Estimated by a model fitted to DFT

Formula & Symmetry & Case & Functional & Remark & Result \\
\hline
HfZrO4 & Pc & first-neighbour pair formed by In on the Hf sublattice and one Ti atom in place of a host Zr atom, an ordered alloy & ML-predicted HSE06 & shallow levels aren't counted & transition level above valence band (-1/-2) 3.98 eV \\
β-Si3N4 & P63/m & Sr_Si substitutional defect next to a single Se atom replacing N & estimated HSE06 & shallow levels aren't counted & 0/-1 thermodynamic level (from VBM) 1.76 eV \\
zinc-blende ZnTe & - & Si on Zn's site next to Si on Zn's site & ML-predicted HSE06 & shallow levels aren't counted & energy of the 0/-2 transition above the valence band top 2.14 eV \\
m-ZrO2 & - & interstitial Cu next to interstitial Li & ML-HSE06 & shallow levels aren't counted & transition level for +4/+3 relative to the VBM 0.43 eV \\
wurtzite AlN & - & complex of the Nb-on-Al substitution and the N_i defect at nearest-neighbour separation & ML-HSE06 & shallow levels aren't counted & -2/-3 level relative to the VBM 5.32 eV \\
diamond cubic Si & - & complex of As on the Si site and a Co interstitial & ML-HSE06 & shallow levels aren't counted & +1/0 thermodynamic level (from VBM) 0.85 eV \\
alpha-SnO & P4/nmm & Cl_i defect paired with Al occupying one Sn site at nearest-neighbour distance & ML-HSE06 & shallow levels aren't counted & +1/0 ionization level above the VBM 0.04 eV \\
wurtzite GaN & - & one Fe atom in place of a host Ga atom with one O atom in an interstitial position as its nearest neighbour & ML-HSE06 & shallow levels aren't counted & ε(+1/0) − E_V 0.62 eV \\
sapphire (Al2O3) & - & complex of Sn on the Al sublattice and a single W atom replacing Al at nearest-neighbour separation & ML-predicted HSE06 & shallow levels aren't counted & ε(+3/+2) referenced to the valence band edge 2.92 eV \\
beta-Ga2O3 & C2/m & complex of copper on the gallium site and lithium on the gallium site & ML-estimated HSE06 & shallow levels aren't counted & position of the 0/-1 level above the VBM 1.68 eV \\
bulk 2H-WSe2 & - & Ag on W's site next to Sb on W's site & ML-estimated HSE06 & shallow levels aren't counted & E(-2/-3) − E_VBM 1.31 eV \\
zinc-blende GaAs & - & O atom occupying an As site next to interstitial Li & estimated HSE06 & shallow levels aren't counted & ε(+2/0) referenced to the valence band edge 0.46 eV \\
α-quartz SiO2 & - & S_O substitutional defect and a single Be atom replacing Si side by side & estimated HSE06 & shallow levels aren't counted & (0/-1) level measured from the valence band maximum 3.97 eV \\
orthorhombic Si2N2O & - & C_O-Ti_Si complex & ML-estimated HSE06 & shallow levels aren't counted & position of the +2/+1 level above the VBM 0.26 eV \\
bixbyite Sc2O3 & - & F substituting for O next to Mo replacing a Sc atom & ML-predicted HSE06 & shallow levels aren't counted & 0/-1 ionization level above the VBM 5.04 eV \\
SiGe, ordered as zinc blende (the real alloy is random) & - & palladium in place of one germanium atom beside substitutional nitrogen on the silicon sublattice & surrogate HSE06 & shallow levels aren't counted & +1/0 level, VBM-referenced 0.19 eV \\
cuprite Cu2O & - & Ga-on-Cu substitution and the Fe interstitial on neighbouring sites & surrogate HSE06 & shallow levels aren't counted & thermodynamic +1/0 level above the valence band 1.69 eV \\
cubic ZnS & - & In at a site normally held by Zn immediately neighbouring the F-on-S substitution & surrogate HSE06 & shallow levels aren't counted & thermodynamic +2/0 level above the valence band 1.86 eV \\
2H-WS2 & P63/mmc & nearest-neighbor pair of a Se_S substitution and Be replacing a W atom & surrogate HSE06 & shallow levels aren't counted & thermodynamic -2/-3 level above the valence band 1.12 eV \\
fluorite CeO2 & - & nearest-neighbour configuration of an extra Be atom between lattice sites and Ca substituting for Ce & estimated HSE06 & shallow levels aren't counted & E(0/-2) − E_VBM 3.47 eV \\
bixbyite Y2O3 & - & Be_i defect and substitutional Zn on the Y site on neighbouring sites & ML-HSE06 & shallow levels aren't counted & thermodynamic charge transition level (+1/-1) from the valence band 4.45 eV \\
tetragonal rutile SnO2 & - & nearest-neighbor pair of Re at a Sn site and a F_O substitution & ML-HSE06 & shallow levels aren't counted & transition level above valence band (+4/+3) 1.34 eV \\
3C-GaP & - & Hf_Ga-Ni_i pair & estimated HSE06 & shallow levels aren't counted & position of the +2/+1 level above the VBM 0.13 eV \\
zircon-type HfSiO4 & - & Al_Si substitutional defect as a nearest neighbour of the Nb-on-Hf substitution & ML-HSE06 & shallow levels aren't counted & ε(+1/0) − E_V 0.28 eV \\
bulk 2H-MoS2 & - & O_S-Si_S pair & ML-HSE06 & shallow levels aren't counted & E(-1/-2) − E_VBM 1.32 eV \\
hexagonal La2O3 & - & Te_O substitution beside substitutional In on the La sublattice & estimated HSE06 & shallow levels aren't counted & ε(+2/0) referenced to the valence band edge 1.86 eV \\
wurtzite ZnO & P63mc & one Y atom in place of a host Zn atom and C substituting for O on neighbouring sites & ML-HSE06 & shallow levels aren't counted & E(+5/+4) − E_VBM 0.04 eV \\
germanium & - & nearest-neighbour pair of Pd on the Ge sublattice and one S atom in place of a host Ge atom & ML-HSE06 & shallow levels aren't counted & 0/-1 thermodynamic level (from VBM) 0.72 eV \\